Values estimated by a neural network for materials that may not exist (not calculations).

compound; symmetry; method; interband ε2 (0.75 eV)
Ba2Pd4InAs3; #115; ML-DFT-r2SCAN; 34